Output of a DFT surrogate for materials that may not exist (not first-principles results):

[ML-r2SCAN+rVV10] CuAu2TaTe4 (P-42m): cohesive energy (E_coh) = 3.97 eV per atom
[ML-r2SCAN+rVV10 and r2SCAN] GaInSe3 (Cc, monoclinic): integrated molar absorption coefficient of the strongest IR band = 152 km/mol
[ML-r2SCAN+rVV10, against HSE06's band edges] Cs2Se (Pnma), interstitial Pd: depth of the deepest CTL from the closest band edge = 0.90 eV
[ML-r2SCAN+rVV10] C2Li8N4Se6Zn (P-1, triclinic): conduction-band density-of-states effective mass = 1.75 m_0
[ML-r2SCAN+rVV10] SrNaAsS4 (Ama2, orthorhombic): elastic modulus c11 = 52 GPa
[ML-r2SCAN] Sn2Pt2MgY (I-4, tetragonal): shear sound velocity = 1.87 km/s
[ML-r2SCAN] RhSnF6 (P-1): Young's modulus = 46.2 GPa
[ML-r2SCAN] Cu2SrSiS4 (I-42m, tetragonal): magnitude of the hydrostatic piezoelectric coefficient dh = 0.00 pC/N
[ML-r2SCAN+SOC] C9H10ClFO3Te (P-1, triclinic): VB spin-splitting coefficient α = 0.0000 eV Å
[ML-r2SCAN] InSn2Sb (I-42d): imaginary permittivity ε″ at 633 nm = 14.8
[ML-r2SCAN] ZrK4Si2Se2S6 (P21/c, monoclinic): V/N = 27.1 Å3/atom
[ML-r2SCAN] Mn2NiCuC (P4/mmm): absorptive part of the interband relative permittivity at 1.5 eV = 20.7
[ML-r2SCAN shifted to the HSE06 gap] Ta3Am3Mg2O14 (R-3m, rhombohedral): refractive index at 589 nm (E ⊥ c) = 2.20
[ML-HSE06] Rh2Ge3S3 (R-3, rhombohedral): electronic zero-frequency reflectivity R(0) = 0.307
[ML-r2SCAN+U+rVV10] CoRbBr3 (P63/mmc, hexagonal): ΘD from the first moment of the phonon DOS = 198 K
[ML-r2SCAN shifted to the HSE06 gap] CaNbVO6 (P-31c): long-wavelength refractive index = 2.25